We used a machine-learned model to estimate what the named method would give for every value below; these are not calculations or measurements. Some random noise has been added.

Going by surrogate r2SCAN, the dopant segregation energy for Sb at a site normally held by Ge in the interfacial region of VGe2/Ge(110) (remark: an idealized interface) should be -1.28 eV.
The surrogate r2SCAN+rVV10 functional places the relaxed work of separation for Ag(001) deposited over an amount of Cl equivalent to 0.40 ML on TiN(001) (rock salt structure) (remark: this method has passed no lab check, and failed one on pairs that react) at about 0.9 J/m².
Applied to the centre in wurtzite ZnO resulting from the capture of a single Ru interstitial by the Zn monovacancy (remark: all defects neutral), surrogate HSE06 gives the defect-defect binding energy as 6.2 eV.
Property: defect-pair binding energy; system: the nearest-neighbour configuration of B on the In sublattice and an extra Fe atom between lattice sites in InP (F-43m) (remark: all defects neutral); surrogate HSE06 value: 1.8 eV.
We consider the Cu interstitial with an extra vanadium atom between lattice sites as its nearest neighbour in GaSb, for which the surrogate HSE06 pairing energy (isolated neutral defects minus neutral pair, positive if bound) is about 0.7 eV.
For an interface between EuSi2 and Si(110) containing substitutional P on the Si site (remark: an idealized interface), the dopant segregation energy (best interface site relative to the semiconductor interior, negative if the interface is preferred) at the surrogate r2SCAN level of theory is -1.8 eV.
Based on surrogate HSE06, the interstitial trapping energy for a single Te3V defect in Si with Zr at an interstitial site attached (remark: all defects neutral) is estimated at 1.1 eV.
Note on the In(101)/Al-ended Ta2AlC(0001) (211 MAX structure) junction incorporating 8.2e14 H atoms per square centimetre (remark: this method has passed no lab check, and failed one on pairs that react): interfacial work of separation with surrogate r2SCAN+rVV10 is about 1.2 J/m2.
Within surrogate HSE06, the pair binding strength (energy by which the neutral pair lies below its separate neutral constituents) for the Pd_i defect and a single Ca atom replacing Ge in adjacent positions in the germanium lattice comes to 1.5 eV.
Using surrogate r2SCAN, we find that the segregation energy (final minus initial energy as the dopant leaves the semiconductor interior for the best interface site) for the LaRh3/Ge(001) heterointerface hosting an extra F atom between lattice sites (remark: an idealized interface) is about -2.2 eV.
When Cu(111) on YTaO4(010) (M′-fergusonite structure) with 7.5 S atoms per square nanometre where the two meet (remark: not checked against measurements) is treated with surrogate r2SCAN, the relaxed separation energy per unit area is 0.1 J/m2.
Note on F at a site normally held by N with Sr substituting for Ga as its nearest neighbour in GaN: defect-pair binding energy (all species neutral, positive for attraction) with surrogate HSE06 is 4.03 eV.
Entry for As on the W sublattice and the Na_W substitutional defect on neighbouring sites in monolayer WS2: surrogate HSE06 neutral complex binding energy = 0.8 eV.
Surrogate r2SCAN relaxed separation work for Hf-ended orthorhombic perovskite-type SrHfO3(101) covered first with 9.0e14 atoms/cm² of Cr and then with RuAl(110) (remark: not checked against measurements): 1.58 J/m².
Within the surrogate HSE06 approximation, the binding energy (neutral pair relative to its separate neutral parts, positive if bound) for the As-on-Ge substitution and Sn substituting for Ge side by side in Ge (Fd-3m) takes the value about 0.2 eV.
For reference, the surrogate HSE06 binding energy (separated minus paired, all defects neutral) for a complex of the B monovacancy and Al occupying one B site at nearest-neighbour separation in zinc-blende BAs is about 1.2 eV.
According to surrogate HSE06, the stepwise interstitial binding energy for an interstitial Zn atom trapped by the vacancy-dopant cluster Si4V in germanium (remark: all defects neutral) equals 4.97 eV.
Density functional theory with surrogate HSE06 puts the pairwise binding energy for the nearest-neighbour pair of substitutional W on the Ge site and Co at a site normally held by Si in SiGe, ordered as zinc blende (the real alloy is random) (remark: all defects neutral) at 1.3 eV.
